Machine-learning estimates, not calculations

bixbyite Sc2O3, F_O-Ni_Sc pair
functional: ML-estimated HSE06
remark: shallow levels aren't counted
position of the 0/-1 level above the VBM: 4.49 eV

monoclinic HfO2, extra Co atom between lattice sites next to the Co_i defect
functional: ML-estimated HSE06
fixed-charge binding energy for Co_i(0) + Co_i(0) → Co_i–Co_i(0): 0.4 eV

CdTe (F-43m), Sc migration by the vacancy mechanism, zinc-blende, on Cd's site, paired with a vacancy of Cd, charge -1
functional: ML-estimated r2SCAN
diffusion barrier: 1.19 eV

fluorite CeO2, F on O's site next to La on Ce's site
functional: estimated HSE06
complex binding energy, F_O(+1) + La_Ce(-1) → F_O–La_Ce(0): 0.34 eV

h-BN (P63/mmc), nearest-neighbour configuration of P substituting for B and one Se atom in place of a host N atom
functional: estimated HSE06
remark: shallow levels aren't counted
transition level above valence band (+1/0): 3.75 eV

wurtzite AlN, extra K atom between lattice sites and the Cl_i defect side by side
functional: ML-HSE06
remark: shallow levels aren't counted
energy of the +2/+1 transition above the valence band top: 2.58 eV

rhombohedral perovskite LaAlO3, complex of C at an interstitial site and one Re atom in place of a host La atom at nearest-neighbour separation
functional: ML-HSE06
remark: shallow levels aren't counted
transition level above valence band (+3/+2): 2.07 eV

rock-salt TiC, Fe on the C site paired with a C vacancy
functional: estimated r2SCAN
migration barrier: 4.74 eV

antiferrodistortive SrTiO3, Si_Sr-Ta_Ti pair
functional: estimated HSE06
energy gain upon Si_Sr(+2) + Ta_Ti(+1) → Si_Sr–Ta_Ti(+3): 0.02 eV

α-quartz SiO2, complex of a F_i interstitial and an O_i interstitial
functional: estimated HSE06
binding energy for F_i(0) + O_i(0) → F_i–O_i(0): 1.91 eV

monoclinic ZrO2, W on Zr's site next to interstitial Be
functional: ML-HSE06
remark: shallow levels aren't counted
position of the 0/-1 level above the VBM: 4.62 eV

zinc-blende AlAs, 0 state of interstitial B atoms
functional: surrogate r2SCAN
migration barrier: 0.7 eV

tetragonal rutile SnO2, Mg-on-Sn substitution and one Ga atom in place of a host O atom on neighbouring sites
functional: ML-HSE06
remark: shallow levels aren't counted
transition level above valence band (+1/-1): 2.82 eV

La2O3 (P-3m1), Cu in interstitial configuration [-1], hexagonal
functional: surrogate r2SCAN
migration barrier: 0.84 eV

wurtzite BeO (P63mc), C at an O site next to C in place of one O atom
functional: estimated HSE06
remark: shallow levels aren't counted
-1/-2 level relative to the VBM: 5.73 eV

bixbyite In2O3, Ca on In's site next to F on O's site
functional: estimated HSE06
remark: shallow levels aren't counted
transition level above valence band (+1/0): 0.33 eV

4H-SiC (P63mc), vanadium (V, which isn't a vacancy) on Si's site next to Zn on Si's site
functional: estimated HSE06 hybrid DFT
binding energy Eb (energy released on pairing) for (vanadium_{Si}–Zn_{Si})^{2-} from vanadium_{Si}^{0} + Zn_{Si}^{2-}: 0.32 eV

HfZrO4 (Pc), As at a site normally held by Zr with the Be_Hf substitutional defect as its nearest neighbour, an ordered alloy
functional: ML-estimated HSE06
pair binding energy at total charge -5: -0.24 eV

β-Ga2O3, lithium in place of one gallium atom paired with a vacancy on the gallium site
functional: ML-predicted HSE06
remark: shallow levels aren't counted
transition level above valence band (+1/0): 1.45 eV

zinc-blende BAs, Br interstitial in charge state +1
functional: ML-estimated HSE06
migration barrier: 2.05 eV

quartz-type GeO2, Lu_Ge-Mg_Ge complex
functional: ML-estimated HSE06
remark: shallow levels aren't counted
0/-1 thermodynamic level (from VBM): 2.3 eV

zinc-blende GaAs, complex of Ga-site Cu and the vanadium interstitial
functional: surrogate HSE
remark: shallow levels aren't counted
transition level below conduction band (+1/0): 1.07 eV

2H-MoS2 (P63/mmc), Cl_S-Na_Mo pair
functional: ML-estimated HSE06
binding energy in the neutral charge state: 2.4 eV

alpha-SnO, Fe replacing a Sn atom beside Be replacing a Sn atom
functional: estimated HSE06
remark: shallow levels aren't counted
transition level above valence band (+1/0): 0.27 eV